Estimated by a model fitted to DFT

1. corundum (Al2O3), complex of a vanadium interstitial and a Cl atom occupying an O lattice site: ML-estimated HSE06 (remark: shallow levels aren't counted) acceptor ionization energy (0/1−) 7.81 eV